Estimates for ideal, clean interfaces

Formula	Functional	Work of separation [J/m²]
Ir3Si4(100)/Ho(10-10) interface	ML-predicted r2SCAN+rVV10	4
TiAl3(001)/Bi(0001) interface	ML-predicted r2SCAN+rVV10	1.32